crystal  space group  case  theory  remark  result
PbO  Pbcm  Pb migration by the vacancy mechanism, charge: 2, path: the easiest  ML-r²SCAN+rVV10 on a learned potential's paths  -  diffusion barrier 0.48 eV
IrSbSe₄  C2/m, #12  at 300 K  ML-r²SCAN+rVV10  -  lattice thermal conductivity κl in the absence of isotopic disorder 18.2 W/mK
amorphous bismuth-antimony-selenium (9 at.% Bi, 53 at.% Sb and 38 at.% Se)  -  -  ML-DFT-r2SCAN  a learned potential made the glass  low-frequency dielectric constant 38.8
InP₀.₈₇₅As₀.₁₂₅/Ga₀.₄₃₇₅Al₀.₅₆₂₅Sb interface, (001) orientation, at the in-plane lattice constant of In₀.₂₅Ga₀.₇₅Sb  -  -  ML-HSE06 + spin-orbit coupling  this method failed a lab check  band offset CBM(Al₀.₅₆₂₅Ga₀.₄₃₇₅Sb) − CBM(InAs₀.₁₂₅P₀.₈₇₅) 0.95 eV